Values estimated by a neural network for possibly hypothetical materials.

With ML-r²SCAN, we obtain for BaZr4(PO4)6 (R-3) a Fröhlich α (electrons) of 11.0.
Calculations on the (01-2) face of CuBeF4 (P-1, triclinic) with ML-r²SCAN yield a position of filled surface states above the valence band edge of 0.324 eV.